Estimates for ideal, clean interfaces

estimated r²SCAN+rVV10 predicts that a TaB2(10-12) [P6/mmm]/LaGa2(10-12) [P6/mmm] stack has a work of separation of 2.79 J/m².
estimated r²SCAN+rVV10 gives an InNbO4(010) [P2/c]/Ba2HfS4(001) [I4/mmm] stack a work of separation of 1.31 J/m².
estimated r²SCAN+rVV10 gives P21/m TaS3(10-2) on R-3m NaTlO2(10-14) (remark: this method failed a lab check: work of separation) a work of separation of 0.27 J/m².
estimated r²SCAN+rVV10 gives a Co2FeSi(110) [Fm-3m]/RuAl(110) [Pm-3m] stack a work of separation of 4.54 J/m².
estimated r²SCAN+rVV10 gives a MoN(10-10) [P6_3mc]/FeP2(101) [Pnnm] stack (remark: this method failed a lab check: work of separation) a work of separation of 3.17 J/m².
estimated r²SCAN+rVV10 gives a SrY2O4(001) [Pnma]/Lu2Ti2O7(110) [Fd-3m] stack a work of separation of 1.5 J/m².
estimated r²SCAN+rVV10 predicts that a SrWO4(001) [I4_1/a]/AlAs(110) [F-43m] stack has a work of separation of 0.75 J/m².
estimated r²SCAN+rVV10 gives a Ni3P(110) [I-4]/GdSb(100) [Fm-3m] stack a work of separation of 1.92 J/m².
estimated r²SCAN+rVV10 gives a PtCoO2(01-12) [R-3m]/Li2S(110) [Fm-3m] stack (remark: this method failed a lab check: work of separation) a work of separation of 0.96 J/m².
estimated r²SCAN+rVV10 gives Co(0001) on ZnF2(110) (rutile structure) (remark: this method failed a lab check: a work of adhesion's change between two substrates) a work of separation of 0.73 J/m².
estimated r²SCAN+rVV10 predicts that a LaAlO3(110) [Pm-3m]/La2O3(0001) [P-3m1] stack has a work of separation of 1.59 J/m².
estimated r²SCAN+rVV10 predicts that R32 Ni3S2(10-11) on Fm-3m SrF2(110) (remark: this method failed a lab check: work of separation) has a work of separation of 0.53 J/m².